Estimated by a model fitted to DFT

{"formula": "cubic PtSn2(110) on a hexagonal zirconium(10-11) substrate", "xc": "estimated r2SCAN+rVV10", "work of separation (WoS) [J m⁻²]": 2.79}
{"formula": "P6/mmm SrPd5(10-10) on Fm-3m ScSe(100)", "xc": "estimated r2SCAN+rVV10", "work of separation (WoS) [J m⁻²]": 2.77}
{"formula": "P4/nmm LaOF(100) on Pnma SrIn2O4(001)", "xc": "estimated r2SCAN+rVV10", "work of separation (WoS) [J m⁻²]": 1.08}
{"formula": "Pm-3m ThRh3(100) on P42/nmc HfO2(001)", "xc": "estimated r2SCAN+rVV10", "remark": "this method failed a lab check: work of separation", "work of separation (WoS) [J m⁻²]": 1.59}
{"formula": "tetragonal CaZnF4(112) on a cubic gallium phosphide (111)B substrate", "xc": "estimated r2SCAN+rVV10", "work of separation (WoS) [J m⁻²]": 0.82}
{"formula": "R-3m Ba2NF(10-14) on P-1 CaGe2O5(010)", "xc": "estimated r2SCAN+rVV10", "work of separation (WoS) [J m⁻²]": 0.82}
{"formula": "tetragonal manganese aluminum (001) on an orthorhombic palladium monosilicide (011) substrate", "xc": "estimated r2SCAN+rVV10", "work of separation (WoS) [J m⁻²]": 3.04}
{"formula": "Pt3Sn(111) on iridium monosilicide (011)", "xc": "estimated r2SCAN+rVV10", "remark": "this method has passed no lab check, and failed one on pairs that react", "interfacial cleavage energy [J m⁻²]": 3.01}
{"formula": "Ba(110) on NiSi2(110) (fluorite structure)", "xc": "estimated r2SCAN+rVV10", "remark": "this method has passed no lab check, and failed one on pairs that react", "interfacial cleavage energy [J m⁻²]": 1.93}
{"formula": "Pbcm PbO(100) on P42/mnm TiO2(101)", "xc": "estimated r2SCAN+rVV10", "work of separation (WoS) [J m⁻²]": 0.38}
{"formula": "hexagonal magnesium(0001) on an orthorhombic tungsten ditelluride (001) substrate", "xc": "estimated r2SCAN+rVV10", "work of separation (WoS) [J m⁻²]": 0.48}
{"formula": "cubic FeCo(110) on an orthorhombic strontium pyrotantalate (010) substrate", "xc": "estimated r2SCAN+rVV10", "remark": "this method failed a lab check: work of separation", "work of separation (WoS) [J m⁻²]": 1.06}
{"formula": "Pm-3n Mo3Si(110) on P42/mnm RuIn3(101)", "xc": "estimated r2SCAN+rVV10", "remark": "this method failed a lab check: work of separation", "work of separation (WoS) [J m⁻²]": 3.76}
{"formula": "orthorhombic Pd3Te2(010) on a cubic cesium bromide (100) substrate", "xc": "estimated r2SCAN+rVV10", "remark": "this method failed a lab check: work of separation", "work of separation (WoS) [J m⁻²]": 0.41}
{"formula": "cubic ZrMo2(111) on a cubic yttrium dodecaboride (111) substrate", "xc": "estimated r2SCAN+rVV10", "work of separation (WoS) [J m⁻²]": 7.62}
{"formula": "rhombohedral RbNdSe2(0001) on a rhombohedral ferric oxide (0001) substrate", "xc": "estimated r2SCAN+rVV10", "work of separation (WoS) [J m⁻²]": 0.75}
{"formula": "orthorhombic Pt3Ge2(101) on a cubic PtIn2(111) substrate", "xc": "estimated r2SCAN+rVV10", "work of separation (WoS) [J m⁻²]": 1.73}
{"formula": "trigonal IrGe4(10-10) on a tetragonal molybdenum disilicide (110) substrate", "xc": "estimated r2SCAN+rVV10", "work of separation (WoS) [J m⁻²]": 2.65}
{"formula": "P42/mnm Bi2MgO6(110) on F-43m ZnS(110)", "xc": "estimated r2SCAN+rVV10", "work of separation (WoS) [J m⁻²]": 1.36}
{"formula": "cubic YMg(110) on a hexagonal niobium disilicide (10-10) substrate", "xc": "estimated r2SCAN+rVV10", "work of separation (WoS) [J m⁻²]": 3.02}
{"formula": "cubic MgCu2(100) on a cubic carbon(100) substrate", "xc": "estimated r2SCAN+rVV10", "remark": "this method failed a lab check: work of separation", "work of separation (WoS) [J m⁻²]": 3.03}
{"formula": "cubic platinum(111) on a hexagonal palladium silicide (0001) substrate", "xc": "estimated r2SCAN+rVV10", "work of separation (WoS) [J m⁻²]": 3.7}
{"formula": "orthorhombic cobalt digermanide (110) on a cubic lithium sulfide (110) substrate", "xc": "estimated r2SCAN+rVV10", "remark": "this method failed a lab check: work of separation", "work of separation (WoS) [J m⁻²]": 0.93}
{"formula": "cubic lanthanum tristannide (100) on a silica(001) (I-42d) substrate", "xc": "estimated r2SCAN+rVV10", "remark": "this method failed a lab check: work of separation", "work of separation (WoS) [J m⁻²]": 2.09}
{"formula": "tetragonal CuAu(101) on an orthorhombic TaNi3(010) substrate", "xc": "estimated r2SCAN+rVV10", "work of separation (WoS) [J m⁻²]": 3.53}
{"formula": "trigonal lithium hexafluorozirconate (10-11) on a monoclinic yttrium oxyorthogermanate (20-1) substrate", "xc": "estimated r2SCAN+rVV10", "work of separation (WoS) [J m⁻²]": 1.31}
{"formula": "Pnma NiSi(001) on Pnnm FeSe2(010)", "xc": "estimated r2SCAN+rVV10", "remark": "this method failed a lab check: work of separation", "work of separation (WoS) [J m⁻²]": 1.72}
{"formula": "trigonal Li2CeP2(0001) on a rhombohedral lanthanum aluminate (0001) substrate", "xc": "estimated r2SCAN+rVV10", "work of separation (WoS) [J m⁻²]": 0.86}
{"formula": "I-42d SiO2(110) on Pm-3m RbCaF3(100)", "xc": "estimated r2SCAN+rVV10", "work of separation (WoS) [J m⁻²]": 1.36}
{"formula": "monoclinic tantalum triselenide (001) on a hexagonal yttrium diboride (11-20) substrate", "xc": "estimated r2SCAN+rVV10", "work of separation (WoS) [J m⁻²]": 1.63}
{"formula": "orthorhombic Pb2OClF(010) on a tetragonal InGaAs2(001) [zincblende (100)] substrate", "xc": "estimated r2SCAN+rVV10", "work of separation (WoS) [J m⁻²]": 0.48}
{"formula": "tetragonal titanium aluminide (001) on a cubic NdZn(111) substrate", "xc": "estimated r2SCAN+rVV10", "work of separation (WoS) [J m⁻²]": 3.19}